# Approximate values from a learned model

## C12H14I2N2Zn (C2/c)
ML-r2SCAN+rVV10 shifted to the HSE06 gap results
efficiency of an ideal solar cell 0.5 μm thick by direct absorption: 0 %

## ordered HfSi$_{0.4}$Ge$_{0.6}$TeSe$_{3}$ (C2/c, no. 15)
ML-r2SCAN+rVV10 shifted to the HSE06 gap results
efficiency of an ideal solar cell 0.5 μm thick by direct absorption: 23 %

## CaCl$_{6}$F$_{2}$ (P-1, no. 2)
ML-r2SCAN+rVV10 shifted to the HSE06 gap results
efficiency of an ideal solar cell 0.5 μm thick by direct absorption: 2 %

## Bi3NbO7 (C2221)
ML-r2SCAN shifted to the HSE06 gap results
efficiency of an ideal solar cell 0.5 μm thick by direct absorption: 2 %

## cesium magnesium beryllium fluoride CsMgBe$_{3}$F$_{9}$ (P-6c2, no. 188)
ML-r2SCAN shifted to the HSE06 gap results
efficiency of an ideal solar cell 0.5 μm thick by direct absorption: 0 %

## YKSeSO$_{8}$ (R-3, no. 148)
ML-r2SCAN shifted to the HSE06 gap results
efficiency of an ideal solar cell 0.5 μm thick by direct absorption: 0 %

## yttrium zirconium selenide Y$_{2}$ZrSe$_{5}$ (Pnma, no. 62)
ML-r2SCAN shifted to the HSE06 gap results
efficiency of an ideal solar cell 0.5 μm thick by direct absorption: 19 %

## ordered Cs$_{0.5}$Rb$_{0.5}$TlF$_{2}$ (P2/m, no. 10)
ML-r2SCAN shifted to the HSE06 gap results
efficiency of an ideal solar cell 0.5 μm thick by direct absorption: 0 %

## strontium hafnium scandium nitride SrHf$_{9}$Sc$_{3}$N$_{19}$ (P2$_{1}$/c, no. 14)
ML-r2SCAN shifted to the HSE06 gap+SOC results
efficiency of an ideal solar cell 0.5 μm thick by direct absorption: 19 %

## neodymium manganese indium selenide NdMnInSe$_{3}$ (P2$_{1}$/m, no. 11)
ML-r2SCAN+rVV10 shifted to the HSE06 gap results
efficiency of an ideal solar cell 0.5 μm thick by direct absorption: 15 %

## Cd$_{14}$GeSe$_{16}$ (I-42m, no. 121)
ML-r2SCAN+rVV10 shifted to the HSE06 gap results
efficiency of an ideal solar cell 0.5 μm thick by direct absorption: 29 %

## C16H24Sb2Cd2 (P-1)
ML-r2SCAN+rVV10 shifted to the HSE06 gap results
efficiency of an ideal solar cell 0.5 μm thick by direct absorption: 3 %

## ordered Cs$_{0.5}$K$_{0.5}$TlF$_{2}$ (P2/m, no. 10)
ML-r2SCAN shifted to the HSE06 gap results
efficiency of an ideal solar cell 0.5 μm thick by direct absorption: 0 %

## francium potassium americium fluoride Fr$_{3}$K$_{3}$Am$_{2}$F$_{15}$ (P1, no. 1)
ML-r2SCAN shifted to the HSE06 gap results
efficiency of an ideal solar cell 0.5 μm thick by direct absorption: 2 %

## Pb$_{5}$Bi$_{17}$O$_{43}$As$_{5}$ (Cm, no. 8)
ML-r2SCAN shifted to the HSE06 gap results
efficiency of an ideal solar cell 0.5 μm thick by direct absorption: 1 %

## RhSr$_{8}$Si$_{2}$O$_{14}$ (C2, no. 5)
ML-r2SCAN shifted to the HSE06 gap results
efficiency of an ideal solar cell 0.5 μm thick by direct absorption: 9 %

## copper indium sulfide Cu$_{3}$InS$_{2}$ (P1, no. 1)
ML-r2SCAN shifted to the HSE06 gap results
efficiency of an ideal solar cell 0.5 μm thick by direct absorption: 23 %

## ordered Sr$_{1.5}$Ca$_{0.5}$Cu$_{3}$As$_{2}$O$_{2}$ (P1, no. 1)
ML-r2SCAN shifted to the HSE06 gap results
efficiency of an ideal solar cell 0.5 μm thick by direct absorption: 13 %

## rubidium strontium iridium oxide RbSr$_{6}$IrO$_{6}$ (R-3m, no. 166)
ML-r2SCAN shifted to the HSE06 gap results
efficiency of an ideal solar cell 0.5 μm thick by direct absorption: 17 %

## TlLa(SO4)2 (R-3)
ML-r2SCAN+U shifted to the HSE06 gap results
efficiency of an ideal solar cell 0.5 μm thick by direct absorption: 0 %

## aluminum hafnium sulfide Al$_{2}$HfS$_{5}$ (P6$_{3}$mc, no. 186)
ML-r2SCAN+rVV10 shifted to the HSE06 gap results
efficiency of an ideal solar cell 0.5 μm thick by direct absorption: 7 %

## silver tin protactinium bromide AgSn$_{2}$PaBr$_{6}$ (P-3m1, no. 164)
ML-r2SCAN+rVV10 shifted to the HSE06 gap results
efficiency of an ideal solar cell 0.5 μm thick by direct absorption: 19 %

## NaPaAsN (P4/nmm)
ML-r2SCAN shifted to the HSE06 gap results
efficiency of an ideal solar cell 0.5 μm thick by direct absorption: 19 %

## SrLi$_{2}$GeSe$_{4}$ (I-42m, no. 121)
ML-r2SCAN+rVV10 shifted to the HSE06 gap results
efficiency of an ideal solar cell 0.5 μm thick by direct absorption: 2 %